Surrogate-model predictions

With ML-HSE06, we obtain for an extra H atom between lattice sites adjacent to Ta at a site normally held by Al in α-Al2O3 a binding energy of the -2 complex of 1.03 eV. With surrogate HSE06, we obtain for interstitial Cu next to interstitial Cl in 2H-MoS2 (P63/mmc) a binding energy of the pair in charge state +2 of -0.11 eV. Calculations on a nearest-neighbor pair of a Zn atom occupying a Ga site and Cd at a Ga site in β-Ga2O3 with ML-estimated HSE06 yield a Fermi-level-dependent binding energy at mid-gap of -0.39 eV. With ML-predicted HSE06, we obtain for Cd on the Ga sublattice in the first coordination shell of Zr at a site normally held by In in InGaZnO4 (P2/m) (an ordered alloy) a binding energy, neutral complex from neutral partners of 2.79 eV. Calculations on interstitial C with Lu substituting for Hf as its nearest neighbour in monoclinic HfO2 with surrogate HSE06 yield a binding energy (positive if they attract) (Fermi level at the conduction band's bottom) of -0.48 eV. With ML-predicted HSE06, we obtain for the nearest-neighbour configuration of K substituting for Zr and one Ca atom in place of a host Zr atom in monoclinic ZrO2 (P21/c) a E_B (neutral) of 1.45 eV. Calculations on the Sn_Y-Mn_i complex in bixbyite Y2O3 with surrogate HSE06 yield a complex binding energy, Sn_Y(+1) + Mn_i(+3) → Sn_Y–Mn_i(+4) of -0.38 eV. With ML-HSE06, we obtain for Na on Sn's site next to Y on Sn's site in rutile SnO2 a binding energy of the complex formed via Na_Sn(-1) + Y_Sn(-1) → Na_Sn–Y_Sn(-2) of 0.51 eV. With ML-HSE06, we obtain for one O atom in an interstitial position and one Mn atom in an interstitial position side by side in zinc-blende GaAs (F-43m) a E_B (neutral) of 0.35 eV. With surrogate HSE06, we obtain for Ge occupying one B site next to an extra Na atom between lattice sites in cubic BN a binding energy with the Fermi level at the conduction band's bottom of 2.17 eV. Calculations on Ca on Hf's site next to Ta on Hf's site in HfZrO4 (Pc) (an ordered alloy) with surrogate HSE06 yield a defect-pair binding energy for Ca_Hf(-2) + Ta_Hf(0) → Ca_Hf–Ta_Hf(-2) of 0.09 eV. With estimated HSE06, we obtain for a vacancy left by a missing Si atom next to Sc on the Si sublattice in sinoite (Si2N2O) a binding energy associated with Sc_Si(-1) + v_Si(-3) → Sc_Si–v_Si(-4) of -0.87 eV.